# Approximate values from a learned model (not simulated directly)

When Cu5Ir (space group Cmmm, #65) is calculated with ML-r2SCAN meta-GGA, the colour CIELAB (L*) is 83.8.
We ran ML-r2SCAN meta-GGA on ScLaIr2Ge4 (space group Amm2, #38) and found that its colour CIELAB (L*) is 73.2.
When Sr2Ca3Ni18P16 (space group P-3m1, #164) is calculated with ML-r2SCAN meta-GGA, the colour CIELAB (L*) is 73.5.
When GeSiTe (space group Cmcm, #63) is calculated with ML-r2SCAN meta-GGA, the colour CIELAB (L*) is 68.0.
When YCu6Sn6 (space group Immm, #71) is calculated with ML-r2SCAN meta-GGA, the colour CIELAB (L*) is 85.0.
When La2Er9ScZn8Ru4 (space group Pmmm, #47) is calculated with ML-r2SCAN meta-GGA, the colour CIELAB (L*) is 78.6.
We ran ML-r2SCAN meta-GGA on Si3Ga (space group Cmcm, #63) and found that its colour CIELAB (L*) is 73.9.
When Ta12Si3Sn2PtN6 (space group I-43m, #217) is calculated with ML-r2SCAN meta-GGA, the colour CIELAB (L*) is 79.0.
We ran ML-r2SCAN meta-GGA on Co2PdAg (space group P4/mmm, #123) and found that its colour CIELAB (L*) is 84.3.
We ran ML-r2SCAN meta-GGA on Cr2NbP (space group Cmcm, #63) and found that its colour CIELAB (L*) is 78.3.
We ran ML-r2SCAN meta-GGA on PdCu5Au4 (space group P4/mmm, #123) and found that its colour CIELAB (L*) is 83.8.
We ran ML-r2SCAN meta-GGA on L12 CoPd3 and found that its colour CIELAB (L*) is 85.5.
We ran ML-r2SCAN meta-GGA on ScPd2P (space group P3m1) and found that its colour CIELAB (L*) is 71.8.
When Be5Ga7Fe3Cu2 (space group Amm2, #38) is calculated with ML-r2SCAN meta-GGA, the colour CIELAB (L*) is 79.0.
When Mg5PdAs4 (space group R-3m) is calculated with ML-r2SCAN meta-GGA, the colour CIELAB (L*) is 63.6.
When Ba2Pt2Au (space group Immm) is calculated with ML-r2SCAN meta-GGA, the colour CIELAB (L*) is 70.8.
When K5Zr3Sc3In9 (space group C2/c, #15) is calculated with ML-r2SCAN meta-GGA, the colour CIELAB (L*) is 74.7.
When Y4Ni2Pd3Au2 (space group I4/mmm, #139) is calculated with ML-r2SCAN meta-GGA, the colour CIELAB (L*) is 76.7.
When Ni2ScGe (space group Pmn21) is calculated with ML-r2SCAN meta-GGA, the colour CIELAB (L*) is 77.6.
When Ba2Yb3Nb4Zn2 (space group C2/m) is calculated with ML-r2SCAN meta-GGA, the colour CIELAB (L*) is 79.0.
When YNiAuZn (space group Pmm2, #25) is calculated with ML-r2SCAN meta-GGA, the colour CIELAB (L*) is 82.0.
When Y6AlTe5 (space group C2/m, #12) is calculated with ML-r²SCAN+rVV10, the colour CIELAB (L*) is 61.6.
When Ga5Pt6Rh (space group F-43m) is calculated with ML-r2SCAN meta-GGA, the colour CIELAB (L*) is 78.9.
When Ba2Sr3Si5Pd10 (space group P21/c, #14) is calculated with ML-r2SCAN meta-GGA, the colour CIELAB (L*) is 75.0.
When Ca2Li3Zn4Si (space group P-4m2, #115) is calculated with ML-r2SCAN meta-GGA, the colour CIELAB (L*) is 83.8.
We ran ML-r2SCAN meta-GGA on La3PdO (space group Pnma, #62) and found that its colour CIELAB (L*) is 80.1.
When LaPd2P (space group Cmcm) is calculated with ML-r2SCAN meta-GGA, the colour CIELAB (L*) is 70.1.
When MnCuZnP2 (space group P21, #4) is calculated with ML-r2SCAN meta-GGA, the colour CIELAB (L*) is 72.6.
We ran ML-r2SCAN meta-GGA on Ca2GdMg28Cu (space group P-3) and found that its colour CIELAB (L*) is 92.5.
We ran ML-r2SCAN meta-GGA on Sr2Ir3O8 (space group R-3m) and found that its colour CIELAB (L*) is 40.6.
We ran ML-r²SCAN+rVV10 on SrCuS3 (space group P21, #4) and found that its colour CIELAB (L*) is 47.9.
We ran ML-r2SCAN meta-GGA on La2Ca3Mn4 (space group Cmce) and found that its colour CIELAB (L*) is 79.6.